# Values estimated by a neural network for possibly hypothetical materials (not calculations)

| crystal | space group | case | functional | remark | result |
|---|---|---|---|---|---|
| cubic TiIr<sub>3</sub>(100) deposited on tetragonal In(101), lattice match 2 | - | - | ML-r2SCAN+rVV10 | this method failed a lab check | work of separation per unit area 3.5 J/m2 |
| a-In<sub>0.55</sub>Hf<sub>0.2</sub>Ga<sub>0.15</sub>Zn<sub>0.1</sub>O<sub>1.55</sub> | - | - | ML-r2SCAN | a learned potential made the glass | static dielectric constant 16 |
| CaAg<sub>2</sub>WS<sub>4</sub> | P1, triclinic | - | ML-r2SCAN+rVV10 | - | bulk modulus K 43 GPa |
| MgIn on c-BN(110) | - | - | ML-r2SCAN with HSE06 band edges | this method failed a lab check | Schottky barrier Φ<sub>n</sub> 2.3 eV |
| MgPNS<sub>2</sub> | I4<sub>1</sub>/a, tetragonal | - | ML-HSE06 | - | high-frequency dielectric constant 3.8 |
| Ag2CuBr4 | I-42m | - | ML-r2SCAN+rVV10 | - | hole effective mass m<sub>h</sub>* 1.9 m₀ |
| C | P6<sub>3</sub>/mmc, hexagonal | dilute-limit Ru incorporation | ML-r2SCAN+rVV10 | - | solution enthalpy referenced to the pure solute element 5.3 eV |
| CaAl<sub>2</sub>O<sub>4</sub> | P2<sub>1</sub>/m, monoclinic | Cl substitutional on O (Cl<sub>O</sub>) | ML-HSE06 | further charges may be stable | (0/+) level relative to the valence band maximum 6.1 eV |
| In<sub>0.875</sub>Ga<sub>0.125</sub>As<sub>0.875</sub>P<sub>0.125</sub>–Al<sub>0.9375</sub>Ga<sub>0.0625</sub>As<sub>0.3125</sub>Sb<sub>0.6875</sub> heterointerface, coherently strained to (001)-oriented GaAs<sub>0.25</sub>Sb<sub>0.75</sub> | - | - | ML-HSE06 + spin-orbit coupling | this method failed a lab check | conduction band offset ΔE<sub>c</sub> (positive if lower in In<sub>0.875</sub>Ga<sub>0.125</sub>As<sub>0.875</sub>P<sub>0.125</sub>) 1.1 eV |
| a-Si<sub>0.49</sub>Sr<sub>0.3</sub>Mg<sub>0.21</sub>O<sub>1.49</sub> | - | - | ML-HSE06 | a learned potential made the glass | estimated energy gap including band tails 5.4 eV |
| Al0.5625Ga0.4375As0.9375Sb0.0625/In0.8125Ga0.1875As0.3125P0.6875 on GaAs(001) | - | - | ML-HSE06 + spin-orbit coupling | this method failed a lab check | valence band offset ΔE<sub>v</sub> (positive if lower in In<sub>0.8125</sub>Ga<sub>0.1875</sub>As<sub>0.3125</sub>P<sub>0.6875</sub>) 0.0 eV |
| a-Al<sub>9</sub>Cr<sub>23</sub>N<sub>68</sub> | - | - | ML-r2SCAN | a learned potential made the glass; the modulus is about 15% above a fully relaxed glass's | elastic modulus (E) 101 GPa |
| a-Si<sub>0.92</sub>Sc<sub>0.08</sub>O<sub>x</sub>N<sub>y</sub> (N/(N+O) = 0.13) | - | - | ML-r2SCAN | a learned potential made the glass | formation energy -2.7 eV per atom |
| Rb<sub>3</sub>Sr<sub>2</sub>Ca<sub>2</sub>Sb<sub>2</sub>Cl<sub>17</sub> | P-1, triclinic | - | ML-r2SCAN+rVV10 | - | average electron effective mass 2.7 m₀ |
| BiAs<sub>3</sub>S<sub>6</sub> | Cm, monoclinic | S vacancy (V<sub>S</sub>), under the most favorable growth conditions for the defect | ML-r2SCAN+rVV10 with HSE06 band edges | further charges may be stable | midgap formation energy 0.6 eV |
| cubic SiC<sub>2</sub>N<sub>4</sub>(111)/trigonal GeO<sub>2</sub>(10-10) heterointerface, lattice match 2 | - | - | ML-r2SCAN+rVV10 with HSE06 band edges | - | valence band offset ΔE<sub>v</sub> (positive if lower in GeO<sub>2</sub>) 2.0 eV |
| WP2 on GaAs(001) | - | - | ML-r2SCAN | - | γ<sub>int</sub> 1.6 J/m2 |
| Np<sub>5</sub>Se<sub>7</sub> | P-1, triclinic | (-1 1 2) slab | ML-r2SCAN+rVV10 | - | vacuum work function 3.8 eV |
| HfZrSi | Pnma | (101) surface | ML-r2SCAN | - | surface energy γ 2.0 J/m2 |
| C<sub>12</sub>H<sub>8</sub>Cl<sub>2</sub>CuN<sub>4</sub> | P2<sub>1</sub>/c, monoclinic | (1 0 1) slab | ML-r2SCAN+rVV10 | - | surface energy γ 0.2 J/m2 |
| MnS | F-43m | (110) surface | ML-r2SCAN | - | valence band maximum below the vacuum level 5.9 eV |
| amorphous SiO<sub>2</sub>/HfO<sub>2</sub> interface modified by an oxide layer of 75 at.% Ca and 25 at.% Ta on a cation basis | - | - | ML-r2SCAN | a learned potential made the glass; this method failed a lab check; the HfO2 is largely crystalline | threshold-voltage change (ΔV<sub>TH</sub>) -0.70 V |
| Hf4Zr3N | C2 | - | ML-r2SCAN | - | estimated bandgap 0.0 eV |
| RaCu<sub>2</sub>S<sub>2</sub> | I4/mmm, tetragonal | S vacancy (V<sub>S</sub>), under the most favorable growth conditions for the defect | ML-r2SCAN+rVV10 with HSE06 band edges | further charges may be stable | midgap formation energy 2.3 eV |
| orthorhombic YScO<sub>3</sub>(100) deposited on rhombohedral SbI<sub>3</sub>(0001) | - | - | ML-r2SCAN+rVV10 | this method failed a lab check | work of separation per unit area 0.3 J/m2 |
| a-Si<sub>0.7</sub>Al<sub>0.3</sub>O<sub>x</sub>N<sub>y</sub> (N/(N+O) = 0.29) | - | - | ML-HSE06 | a learned potential made the glass | estimated energy gap including band tails 4.7 eV |
| Mg<sub>4</sub>RhAg<sub>3</sub> | P4/mmm, tetragonal | (1 0 2) slab | ML-r2SCAN+rVV10 | - | vacuum work function 4.0 eV |
| Ru<sub>2</sub>Os<sub>2</sub>F<sub>3</sub> | Pbam, orthorhombic | (3 1 1) slab | ML-PBEsol | - | vacuum work function 5.3 eV |
| Sr2ZnSnSe6 | I4/m | (100) surface | ML-r2SCAN | - | vacuum work function 5.2 eV |
| ZrAl<sub>3</sub> deposited on AlGaN<sub>2</sub>(000-1) | - | - | ML-r2SCAN with HSE06 band edges | this method failed a lab check | Schottky barrier Φ<sub>n</sub> 1.5 eV |
| Sr<sub>9</sub>Co<sub>2</sub>Mo<sub>4</sub>O<sub>20</sub> | P2<sub>1</sub>/m, monoclinic | - | ML-r2SCAN+U | - | estimated bandgap 0.8 eV |
| YRhO<sub>3</sub> | P6<sub>3</sub>22, hexagonal | - | ML-r2SCAN | - | E<sub>f</sub> -2.4 eV per atom |